Estimated by a model fitted to DFT

1. m-HfO2, first-neighbour pair formed by Si on the Hf sublattice and Be at a site normally held by Hf: ML-estimated HSE06 (remark: shallow levels aren't counted) +1/0 level relative to the VBM 0.76 eV
2. 4H-SiC, Sn in place of one C atom paired with interstitial F: ML-HSE06 fixed-charge binding energy for Sn_C(+1) + F_i(+1) → Sn_C–F_i(+2) 0.86 eV